Properties predicted by machine learning for known or invented materials (not calculations)

| Crystal | Space group | System | Theory | Remark | Result |
|---|---|---|---|---|---|
| SrReO3 | P4/mmm | - | ML-r2SCAN+U | - | estimated bandgap energy 1.1 eV |
| Ca6V5SiO14 | C2/m | - | ML-r2SCAN+U and HSE06 | - | static k value 16 |
| Gd3CuSiS7 | P63 | Si–Cu antisite pair, charge: 0 | ML-r2SCAN+rVV10 | - | close anti-site pair energy 2.6 eV |
| Mg3BeTe4 | C2 | Mg on Te's site | ML-DD-RSH-CAM | further charges may be stable | (+1/0) donor level above the valence band 2.1 eV |
| TaN (100)/single-layer phosphorene junction | - | - | ML-r2SCAN+rVV10 with HSE06 band edges | this method failed a lab check | φ_Bn 0.4 eV |
| MgAg2Zn4 | Cm | - | ML-r2SCAN | - | E_f 0.0 eV atom⁻¹ |
| TlBa6In2Ta3O18 | I4/m | - | ML-r2SCAN | - | effective mass (holes) 2.1 mₑ |
| Ti6Tl2O | P-3m1 | (0001) facet | ML-r2SCAN | - | r²SCAN ΔE_ads(H) -1.4 eV |